Predictions of a model fitted to DFT for possibly hypothetical materials (not calculations)

[ML-HSE06+D3] tetragonal Bi3GaIn4As8 (No. 122): predicted Eg = 0.13 eV
[ML-G0W0 with spin-orbit coupling] tetragonal Hg2Ra9Se9 (No. 139): predicted Eg = 2.24 eV
[ML-HSE06] cubic PtCs2Se12 (No. 198): predicted Eg = 1.89 eV
[ML-GW (G0W0 from r2SCAN)] tetragonal BeMgSi2As4 (No. 82): predicted Eg = 2.01 eV
[ML-HSE06] monoclinic UMg2Na3S6 (No. 12): predicted Eg = 2.88 eV
[ML-HSE06] tetragonal Pt9Co2Ni (No. 123): predicted Eg = 0.00 eV
[ML-HSE06] trigonal Rh2Bi8Co3O20 (No. 156): predicted Eg = 0.19 eV
[ML-DD-r2SCANH with spin-orbit coupling] monoclinic MnSe15O32 (No. 8): predicted Eg = 3.71 eV
[ML-HSE06] monoclinic VTaO4 (No. 13): predicted Eg = 2.89 eV
[ML-HSE06] monoclinic BiEr3PC3 (No. 5) (remark: 4f levels left out): predicted Eg = 0.00 eV
[ML-HSE06] orthorhombic NiCd7Rb7KCl24 (No. 62): predicted Eg = 3.87 eV
[ML-HSE06] Al3SbTe2 (P3m1): predicted Eg = 1.36 eV